| Compound | Symmetry | Case | Functional | Remark | Result |
|---|---|---|---|---|---|
| Ru2Au | Cmcm | (101) surface | ML-RPBE | - | adsorption energy of H by RPBE -0.36 eV |
| AlZnNbSi(312) | Imm2 | - | ML-r²SCAN | - | adsorption energy of OH by r2SCAN -1.43 eV |
| non-crystalline Te60In24Ag16 | - | - | ML-r²SCAN with HSE06's shift | a learned potential made the glass; this method failed a lab check | estimated Tauc gap 0.66 eV |
| Zn4VS5 | P2 | - | an ML model of a calculation of effective masses (r²SCAN on HSE06's structure, without spin-orbit coupling) | - | mean hole mass 5.0 mₑ |